At the ML-r²SCAN level, Sc<sub>5</sub>P<sub>2</sub> (C2/c, No. 15) shows a total magnetic moment per atom of 0.07 μB/atom.